Surrogate-model predictions

Q: What does ML-estimated r2SCAN+rVV10 give for cubic ZnAl2O4(110) on a tetragonal ZnSnP2(110) substrate?
A: The work of separation (WoS) is 1.12 J/m².

Task: estimate the ML-estimated r2SCAN+rVV10 result for CsCl-type PrHg(100) on a monoclinic Ga2O3(100) substrate (remark: this method failed a lab check: work of separation).
Answer: work of separation (WoS) 1.86 J/m²

Task: estimate the ML-estimated r2SCAN+rVV10 result for Amm2 BaTiO3(100) on Pm-3m TlBr(110).
Answer: work of separation (WoS) 0.6 J/m²

Q: What does ML-estimated r2SCAN+rVV10 give for fcc Au(111) on a monoclinic MgWO4(110) substrate (remark: this method failed a lab check: work of separation)?
A: The work of separation (WoS) is 0.46 J/m².

Task: estimate the ML-estimated r2SCAN+rVV10 result for monoclinic SrGa4O7(100) on a rhombohedral Ga2O3(01-12) substrate.
Answer: work of separation (WoS) 1.88 J/m²

Q: What does ML-estimated r2SCAN+rVV10 give for L10 MnPt(101) on an orthorhombic YGe3(010) substrate?
A: The work of separation (WoS) is 2.98 J/m².

Task: estimate the ML-estimated r2SCAN+rVV10 result for tetragonal Sn(100) on a cubic TiIr3(100) substrate.
Answer: work of separation (WoS) 3.69 J/m²

Task: estimate the ML-estimated r2SCAN+rVV10 result for Ni(111)/anti-anatase-type Mo2N(100) (remark: this method has passed no lab check, and failed one on pairs that react).
Answer: interfacial cleavage energy 3.77 J/m²

Task: estimate the ML-estimated r2SCAN+rVV10 result for orthorhombic Bi2S3(100) on a defect chalcopyrite ZnIn2Se4(100) substrate.
Answer: work of separation (WoS) 0.2 J/m²

Q: What does ML-estimated r2SCAN+rVV10 give for hexagonal BeO(11-20) on a monoclinic LuNbO4(110) substrate?
A: The work of separation (WoS) is 1.07 J/m².

Task: estimate the ML-estimated r2SCAN+rVV10 result for orthorhombic ZrPtGe(100) on a C15 YRh2(110) substrate.
Answer: work of separation (WoS) 4.3 J/m²

Q: What does ML-estimated r2SCAN+rVV10 give for orthorhombic PbZrO3(001) on a tetragonal BaCu2O2(001) substrate?
A: The work of separation (WoS) is 2.35 J/m².

Task: estimate the ML-estimated r2SCAN+rVV10 result for delafossite PtCoO2(0001) on a tetragonal Pd4Se(110) substrate.
Answer: work of separation (WoS) 4.56 J/m²

Task: estimate the ML-estimated r2SCAN+rVV10 result for Pm-3m NdB6(111) on I41/amd TbPO4(110) (remark: this method failed a lab check: work of separation).
Answer: work of separation (WoS) 1.25 J/m²

Q: What does ML-estimated r2SCAN+rVV10 give for CrB-type TaB(111) on an anti-ThCr2Si2-type Gd2BiO2(001) substrate?
A: The work of separation (WoS) is 2.69 J/m².

Q: What does ML-estimated r2SCAN+rVV10 give for α-Pt2Si(101) on a hexagonal MoC(10-11) substrate?
A: The work of separation (WoS) is 3.08 J/m².

Task: estimate the ML-estimated r2SCAN+rVV10 result for L12 NbRh3(111) on a body-centered tetragonal In(110) substrate.
Answer: work of separation (WoS) 3.02 J/m²

Task: estimate the ML-estimated r2SCAN+rVV10 result for Ce(111)/molybdenum disilicide-type WSi2(001) (remark: this method has passed no lab check, and failed one on pairs that react).
Answer: interfacial cleavage energy 3.35 J/m²

Q: What does ML-estimated r2SCAN+rVV10 give for monoclinic CuAl(001) on a cubic ScAl3(110) substrate?
A: The work of separation (WoS) is 3.18 J/m².

Task: estimate the ML-estimated r2SCAN+rVV10 result for Pnma SrRuO3(010) on Fm-3m LiBr(100) (remark: this method failed a lab check: work of separation).
Answer: work of separation (WoS) 1.15 J/m²

Q: What does ML-estimated r2SCAN+rVV10 give for hexagonal NbSi2(10-11) on an orthorhombic BaSi2O5(100) substrate (remark: this method failed a lab check: work of separation)?
A: The work of separation (WoS) is 0.6 J/m².

Task: estimate the ML-estimated r2SCAN+rVV10 result for P42/mnm CoGa3(100) on P213 CoSi(110).
Answer: work of separation (WoS) 2.97 J/m²

Q: What does ML-estimated r2SCAN+rVV10 give for P41212 Ti5Si4(001) on P-31m Li2ZrF6(10-10) (remark: this method failed a lab check: work of separation)?
A: The work of separation (WoS) is 0.91 J/m².

Q: What does ML-estimated r2SCAN+rVV10 give for tetragonal MnPd(001) on a fcc Pt(100) substrate?
A: The work of separation (WoS) is 5.82 J/m².